# Properties predicted by machine learning for materials that may not exist (not first-principles results)

crystal; symmetry; method; cohesive energy [eV/atom]
monoclinic CaRhIn; C2/m; ML-DFT (r2SCAN); 3.90